Neural-network predictions for possibly hypothetical materials (not first-principles results):

When amorphous GeAsSb (atomic ratio Ge:As:Sb = 17:50:33) is calculated with an ML model of a learned potential, the ρ is 5.3 g cm⁻³.
When amorphous Si–Y–O–N (24 at.% Si, 12.4 at.% Y, 57.9 at.% O and 5.7 at.% N) is calculated with an ML model of a learned potential, the ρ is 3.4 g cm⁻³.